| Formula | Space group | System | Functional | Remark | (+1/0) defect level above the top of the valence band [eV] |
|---|---|---|---|---|---|
| PtSi3As2 | #1 | B_As | ML-r2SCAN with HSE06 band edges | further charges may be stable | 0.01 |